Formula & Space group & System & Method & Remark & Result \\
\hline
cubic hafnium pyrovanadate & Pa-3, cubic & Al atom occupying a Hf lattice site (Al_Hf), in the growth that favours it most & ML-r2SCAN with HSE06 band edges & further charges may be stable & defect formation energy with E_F halfway between the VBM and CBM 1.40 eV \\
ordered Ge0.75Si0.25 & P-4m2, tetragonal & Ga atom occupying a Si lattice site (Ga_Si) & an ML model of the study of a defect (r2SCAN, against HSE06's band edges) & further charges may be stable & E_form (mid-gap Fermi level, growth conditions favoring the defect) -0.14 eV \\
orthorhombic scandium molybdate & - & Nb atom occupying a Mo lattice site (Nb_Mo), in the growth that favours it most & ML-r2SCAN with HSE06 band edges & further charges may be stable & defect formation energy with E_F halfway between the VBM and CBM 2.20 eV \\
MgSe & Fm-3m & Ag on Mg's site & an ML model of the study of a defect (r2SCAN, against HSE06's band edges, with one trapped carrier's self-interaction removed) & further charges may be stable & E_form (mid-gap Fermi level, growth conditions favoring the defect) 0.33 eV \\
YAlN2 & Pmc21, orthorhombic & interstitial Y (Y_i), in the growth that favours it most & ML-r2SCAN with HSE06 band edges & further charges may be stable & defect formation energy with E_F halfway between the VBM and CBM 2.74 eV \\
Sr4SnSe2S3 & R-3m, rhombohedral & Bi interstitial (Bi_i) & an ML model of the study of a defect (r2SCAN, against HSE06's band edges) & further charges may be stable & E_form (mid-gap Fermi level, growth conditions favoring the defect) 3.05 eV \\
ordered Ba2Al2.75Ga3.25O11 & P-1, triclinic & antisite Ga on the Al sublattice (Ga_Al), in the growth that favours it most & ML-r2SCAN with HSE06 band edges & further charges may be stable & defect formation energy with E_F halfway between the VBM and CBM -0.01 eV \\
SrCaSi & Pnma & Cr on Ca's site, in the growth that favours it most & ML-r2SCAN with HSE06 band edges & further charges may be stable & defect formation energy with E_F halfway between the VBM and CBM 1.14 eV \\
Cu2CdGeO3S & Cm, monoclinic & O vacancy (V_O), in the growth that favours it most & ML-r2SCAN with HSE06 band edges & further charges may be stable & defect formation energy with E_F halfway between the VBM and CBM 1.32 eV \\
ordered In1.5Ga0.5O3 & Ia-3, cubic & Au interstitial (Au_i) & an ML model of the study of a defect (r2SCAN, against HSE06's band edges) & further charges may be stable & E_form (mid-gap Fermi level, growth conditions favoring the defect) 3.35 eV \\
high-temperature La2WO6 & - & Zr atom occupying a La lattice site (Zr_La), in the growth that favours it most & ML-r2SCAN with HSE06 band edges & further charges may be stable & defect formation energy with E_F halfway between the VBM and CBM -0.49 eV \\
PbZrO3 & Pbam & Ti on Zr's site, in the growth that favours it most & ML-r2SCAN with HSE06 band edges & further charges may be stable & defect formation energy with E_F halfway between the VBM and CBM 0.25 eV \\
BaCu2GeSe4 & P3121 & N on Se's site, in the growth that favours it most & ML-r2SCAN+rVV10 with HSE06 band edges & further charges may be stable & defect formation energy with E_F halfway between the VBM and CBM 2.53 eV \\
Hg2CdTe3 & Cc, monoclinic & In interstitial (In_i) & an ML model of the study of a defect (r2SCAN+rVV10, against HSE06's band edges) & further charges may be stable & E_form (mid-gap Fermi level, growth conditions favoring the defect) 0.81 eV \\
CsTmS2 & R-3m, rhombohedral & Ba atom occupying a Cs lattice site (Ba_Cs), in the growth that favours it most & ML-r2SCAN+rVV10 with HSE06 band edges & further charges may be stable & defect formation energy with E_F halfway between the VBM and CBM -0.53 eV \\
CaLaCuS3 & Pnma, orthorhombic & Zr atom occupying a La lattice site (Zr_La), in the growth that favours it most & ML-r2SCAN+rVV10 with HSE06 band edges & further charges may be stable & defect formation energy with E_F halfway between the VBM and CBM 0.87 eV \\
BaMgF4 & Cmc21 & I on F's site, in the growth that favours it most & ML-r2SCAN with HSE06 band edges & further charges may be stable & defect formation energy with E_F halfway between the VBM and CBM 2.07 eV \\
ZnSrTeO & R3m & O vacancy, in the growth that favours it most & ML-r2SCAN+rVV10 with HSE06 band edges & further charges may be stable & defect formation energy with E_F halfway between the VBM and CBM 1.46 eV \\
Zn2OS & P3m1, trigonal & Cr atom occupying a Zn lattice site (Cr_Zn), in the growth that favours it most & ML-r2SCAN with HSE06 band edges & further charges may be stable & defect formation energy with E_F halfway between the VBM and CBM 1.12 eV \\
lanthanum gallium garnet & Ia-3d, cubic & B interstitial (B_i) & an ML model of the study of a defect (r2SCAN, against HSE06's band edges) & further charges may be stable & E_form (mid-gap Fermi level, growth conditions favoring the defect) 0.69 eV \\
ordered Mg0.5Zn0.5SiP2 & I-4, tetragonal & Ga atom occupying a Si lattice site (Ga_Si), in the growth that favours it most & ML-r2SCAN with HSE06 band edges & further charges may be stable & defect formation energy with E_F halfway between the VBM and CBM 0.55 eV \\
MgY2O4 & Pnma, orthorhombic & O vacancy (V_O), in the growth that favours it most & ML-r2SCAN with HSE06 band edges & further charges may be stable & defect formation energy with E_F halfway between the VBM and CBM -0.75 eV \\
lithium orthotitanate & Cmcm, orthorhombic & Li vacancy (V_Li), in the growth that favours it most & ML-r2SCAN with HSE06 band edges & further charges may be stable & defect formation energy with E_F halfway between the VBM and CBM 0.36 eV \\
AgBe2AlTe4 & I-42m, tetragonal & Pd interstitial (Pd_i) & an ML model of the study of a defect (r2SCAN+rVV10, against HSE06's band edges) & further charges may be stable & E_form (mid-gap Fermi level, growth conditions favoring the defect) 1.36 eV \\